## InZr₃C₃Br₂ in P2/c, #13
ML-r2SCAN results
shear elastic modulus: 25.7 GPa

## RbZnVO₄(100) slab in P2₁, #4
ML-r2SCAN results
valence band maximum below the vacuum level: 5.78 eV

## amorphous Sn38Zn32Ag30 oxide
ML-r2SCAN results
remark: a learned potential made the glass
zero-frequency dielectric constant: 15.5

## crystalline WHf/a-Al₂O₃ interface, interfacial oxygen 4.5 nm⁻²
ML-r2SCAN results
remark: a learned potential made the glass
unrelaxed Wad: 2.87 J/m²

## KBa₆I₅ in C2/m, #12
ML-r²SCAN+rVV10 results
formation enthalpy: -1.38 eV/atom

## Rb₂RuO₂Cl₄ in Pc, #7
ML-r²SCAN+rVV10 results
hole effective mass: 8.5 m0

## Mg2Ir5CuSi2 in P21/m
ML-r2SCAN results
predicted E_gap: 0.00 eV

## Nb₃SeBr₄Cl₃ in P3m1, #156
ML-r²SCAN+rVV10 results
formation enthalpy: -1.35 eV/atom

## Pd5In in P21/c, (010) surface
ML-r2SCAN results
work function Φ: 4.84 eV

## F4̄3m SiC(110) grown on Fm3̄m LiI(110)
ML-r²SCAN+rVV10 with HSE06 band edges results
VBO (film − the substrate): 0.49 eV

## RhMo/a-HfO₂ interface
ML-r2SCAN results
remark: a learned potential made the glass; this method failed a lab check
EWF: 4.18 eV

## Ni₂Sb₂RhSe₄ in P3̄m1, #164
ML-r²SCAN+D4 results
bulk elastic modulus: 60 GPa